Approximate values from a learned model for known or invented materials (not first-principles results):

formula & theory & remark & result \\
\hline
GaAsSb (Sb fraction 0.9375)/ZnCdS (Zn fraction 0.4375) (substrate: GaAs(001)) & ML-HSE06 + SOC & this method failed a lab check & valence band offset Ev(GaAs0.0625Sb0.9375) − Ev(Zn0.4375Cd0.5625S) 2.41 eV \\
Si/Si0.34375Ge0.625Sn0.03125 (substrate: GaAs(001)) & ML-HSE06 + SOC & this method failed a lab check & valence band offset Ev(Si) − Ev(Si0.34375Ge0.625Sn0.03125) -0.36 eV \\
AlGaN (Al fraction 0.625)/InAlN (In fraction 0.1875) (substrate: ZnO(10−10)) & ML-HSE06 + SOC & this method failed a lab check & valence band offset Ev(Al0.625Ga0.375N) − Ev(In0.1875Al0.8125N) -0.01 eV \\
InAs/InGaAs (In fraction 0.375) (substrate: InP(001)) & ML-HSE06 + SOC & this method failed a lab check & valence band offset Ev(InAs) − Ev(In0.375Ga0.625As) 0.09 eV \\
GaPSb (Sb fraction 0.4375)/Al0.375Ga0.625As0.0625P0.9375 (substrate: In0.1875Al0.8125P(001)) & ML-HSE06 + SOC & this method failed a lab check & valence band offset Ev(GaP0.5625Sb0.4375) − Ev(Al0.375Ga0.625As0.0625P0.9375) 1.08 eV \\
SiGe (Ge fraction 0.15625)/AlAs (substrate: Ge(110)) & ML-HSE06 + SOC & this method failed a lab check & valence band offset Ev(Si0.84375Ge0.15625) − Ev(AlAs) 0.62 eV \\
AlAs/In0.9375Ga0.0625Sb on AlSb(001) & ML-HSE06 + SOC & this method failed a lab check & valence band offset Ev(AlAs) − Ev(In0.9375Ga0.0625Sb) -1.01 eV \\
AlAs0.125Sb0.875/Hg0.1875Mg0.8125Se0.6875Te0.3125 on In0.125Ga0.875Sb(110) & ML-HSE06 + SOC & this method failed a lab check & valence band offset Ev(AlAs0.125Sb0.875) − Ev(Hg0.1875Mg0.8125Se0.6875Te0.3125) 1.25 eV \\
InAlAs (In fraction 0.75)/InAlSb (In fraction 0.125) (substrate: InP(001)) & ML-HSE06 + SOC & this method failed a lab check & valence band offset Ev(In0.75Al0.25As) − Ev(In0.125Al0.875Sb) -0.64 eV \\
Sn/AlGaAs (Al fraction 0.875) (substrate: GaAs(001)) & ML-HSE06 + SOC & this method failed a lab check & valence band offset Ev(Sn) − Ev(Al0.875Ga0.125As) 1.23 eV \\
ZnCdSe (Zn fraction 0.6875)/Zn0.5625Mg0.4375Se0.75Te0.25 (substrate: InP(001)) & ML-HSE06 + SOC & this method failed a lab check & valence band offset Ev(Zn0.6875Cd0.3125Se) − Ev(Zn0.5625Mg0.4375Se0.75Te0.25) -0.03 eV \\
GaPSb (Sb fraction 0.0625)/MgS (substrate: GaAs(001)) & ML-HSE06 + SOC & this method failed a lab check & valence band offset Ev(GaP0.9375Sb0.0625) − Ev(MgS) 2.36 eV \\
AlGaN (Al fraction 0.5625)/InGaN (In fraction 0.375) (substrate: GaN(0001)) & ML-HSE06 + SOC & this method failed a lab check & valence band offset Ev(Al0.5625Ga0.4375N) − Ev(In0.375Ga0.625N) -0.75 eV \\
GaAsSb (Sb fraction 0.5625)/In0.5Al0.5As0.375P0.625 (substrate: GaAs(001)) & ML-HSE06 + SOC & this method failed a lab check & valence band offset Ev(GaAs0.4375Sb0.5625) − Ev(In0.5Al0.5As0.375P0.625) 1.20 eV \\
ZnCdSe (Zn fraction 0.3125)/In0.125Al0.75Ga0.125As0.0625P0.0625Sb0.875 (substrate: ZnTe(001)) & ML-HSE06 + SOC & this method failed a lab check & valence band offset Ev(Zn0.3125Cd0.6875Se) − Ev(In0.125Al0.75Ga0.125As0.0625P0.0625Sb0.875) -1.15 eV \\
In0.5625Al0.1875Ga0.25As0.4375P0.5625/AlAs on GaAs(001) & ML-HSE06 + SOC & this method failed a lab check & valence band offset Ev(In0.5625Al0.1875Ga0.25As0.4375P0.5625) − Ev(AlAs) 0.31 eV \\
HgMgS (Hg fraction 0.4375)/SiGe (Ge fraction 0.78125) (substrate: AlP0.625Sb0.375(001)) & ML-HSE06 + SOC & this method failed a lab check & valence band offset Ev(Hg0.4375Mg0.5625S) − Ev(Si0.21875Ge0.78125) -1.75 eV \\
InAsP (P fraction 0.25)/AlGaAs (Al fraction 0.5625) (substrate: GaAs(001)) & ML-HSE06 + SOC & this method failed a lab check & valence band offset Ev(InAs0.75P0.25) − Ev(Al0.5625Ga0.4375As) 0.52 eV \\
InGaP (In fraction 0.5)/GaP (substrate: GaAs(001)) & ML-HSE06 + SOC & this method failed a lab check & valence band offset Ev(In0.5Ga0.5P) − Ev(GaP) -0.18 eV \\
AlGaP (Al fraction 0.875)/In0.5Al0.25Ga0.25As (substrate: GaAs(001)) & ML-HSE06 + SOC & this method failed a lab check & valence band offset Ev(Al0.875Ga0.125P) − Ev(In0.5Al0.25Ga0.25As) -0.84 eV \\
In0.1875Al0.8125As0.6875P0.3125/Si (substrate: Ge(110)) & ML-HSE06 + SOC & this method failed a lab check & valence band offset Ev(In0.1875Al0.8125As0.6875P0.3125) − Ev(Si) -0.44 eV \\
InGaAs (In fraction 0.6875)/InAlP (In fraction 0.375) (substrate: InP(001)) & ML-HSE06 + SOC & this method failed a lab check & valence band offset Ev(In0.6875Ga0.3125As) − Ev(In0.375Al0.625P) 0.58 eV \\
In0.75Ga0.25As0.75Sb0.25/In0.1875Al0.0625Ga0.75As0.125Sb0.875 (substrate: GaSb(001)) & ML-HSE06 + SOC & this method failed a lab check & valence band offset Ev(In0.75Ga0.25As0.75Sb0.25) − Ev(In0.1875Al0.0625Ga0.75As0.125Sb0.875) -0.30 eV \\
AlGaP (Al fraction 0.75)/In0.125Al0.875As0.375P0.625 (substrate: GaAs0.4375P0.5625(001)) & ML-HSE06 + SOC & this method failed a lab check & valence band offset Ev(Al0.75Ga0.25P) − Ev(In0.125Al0.875As0.375P0.625) -0.18 eV \\